Values estimated by a neural network (not simulated directly).

compound & method & remark & work of separation (WoS) [J m-2] \\
\hline
Sr(111) on NiGe(210) (MnP structure) & ML-r2SCAN+rVV10 & this method failed a lab check & 2.11 \\
Mo-terminated cubic perovskite-type SrMoO3(001) with a Pt3Sn(111) overlayer & ML-r2SCAN+rVV10 & this method failed a lab check & 1.98 \\
wolframite-type MgWO4(010) with a Pd(001) overlayer & ML-r2SCAN+rVV10 & this method failed a lab check & 0.85 \\
Pb(001) on Mo-ended Mo2B(001) (CuAl2 structure) & ML-r2SCAN+rVV10 & this method failed a lab check & 2.49 \\
TaN(110) (rock salt type) with an Al3Sc(111) overlayer & ML-r2SCAN+rVV10 & this method failed a lab check & 3.21 \\
ThH2-type Pt2Si(100) with a Sn(100) overlayer & ML-r2SCAN+rVV10 & this method failed a lab check & 2.05 \\
rutile-type RuO2(101) with a La(111) overlayer & ML-r2SCAN+rVV10 & this method failed a lab check & 4.67 \\
β-YF3-type YF3(111) with a Sb(0001) overlayer & ML-r2SCAN+rVV10 & this method failed a lab check & 0.26 \\
Cu3Au(111) on N-ended MoN(11−20) (δ-MoN structure) & ML-r2SCAN+rVV10 & this method failed a lab check & 1.40 \\
CuAl2-type Ta2Si(101) with a Pd(001) overlayer & ML-r2SCAN+rVV10 & this method failed a lab check & 5.02 \\
niobium monoxide-type NbO(110) with a RuAl(110) overlayer & ML-r2SCAN+rVV10 & this method failed a lab check & 3.35 \\
ζ-Fe2N-type V2C(111) with a Bi(0001) overlayer & ML-r2SCAN+rVV10 & this method failed a lab check & 1.81 \\